Properties predicted by machine learning for possibly hypothetical materials (not calculations):

We ran ML-r²SCAN on a crystalline BeZr electrode on amorphous HfO₂ (remark: a learned potential made the glass; this method failed a lab check) and found that its effective work function is 3.54 eV.

We ran ML-r²SCAN on crystalline TaC on amorphous Al2O3 (remark: a learned potential made the glass; this method failed a lab check) and found that its effective work function is 3.80 eV.

We ran ML-r²SCAN on an Au₃Ba electrode on amorphous HfO₂, interfacial oxygen 7 nm⁻² (remark: a learned potential made the glass; this method failed a lab check) and found that its effective work function is 4.70 eV.

When IrZn on amorphous Al2O3 is calculated with ML-r²SCAN (remark: a learned potential made the glass; this method failed a lab check), the effective work function is 4.07 eV.

When a crystalline WAlC₂ electrode on amorphous Al₂O₃, interfacial oxygen 4.5 nm⁻² is calculated with ML-r²SCAN (remark: a learned potential made the glass; this method failed a lab check), the effective work function is 4.10 eV.

When a crystalline SnMo electrode on amorphous Al₂O₃ is calculated with ML-r²SCAN (remark: a learned potential made the glass; this method failed a lab check), the effective work function is 4.34 eV.

When a crystalline ZrSc electrode on amorphous HfO₂, interfacial oxygen 4.5 nm⁻² is calculated with ML-r²SCAN (remark: a learned potential made the glass; this method failed a lab check), the effective work function is 3.42 eV.

When a largely disordered La₃Mo electrode on amorphous ZrO₂, interfacial oxygen 4.5 nm⁻² is calculated with ML-r²SCAN (remark: a learned potential made the glass; this method failed a lab check), the effective work function is 3.43 eV.